Estimates, from a fitted model

Table. ML-estimated shear modulus [GPa].
B1 Ho2 S1 = 60
Tl4 Y3 Zr1 = 28
Ni6Sn5 = 56
trigonal H2 O2 Sr1 [No. 164] = 19
Al1 C2 Nb3 = 130
Ge1 Ni2 Se4 = 30
Ba<sub>0.42</sub>Ni<sub>4</sub>Sb<sub>6.6</sub>Sn<sub>5.4</sub> = 46
Ga1 O6 Pr3 = 54